| compound | space group | functional | bandgap calculated with spin–orbit coupling (SOC) [eV] |
|---|---|---|---|
| NbCuAuZn | F-43m | ML-DFT-r2SCAN | 0.0 |